# Values estimated by a neural network for real and hypothetical materials (not calculations)

Task: estimate the ML-r²SCAN result for CaNiSn3 in Cmmm.
Answer: density of states at the Fermi level 0.335 per eV per atom

Q: What does ML-r²SCAN give for In2 Mn1 Ru6 V2 Zr1 in P1̄?
A: The R_min at the reflectivity dip is 56.5 %.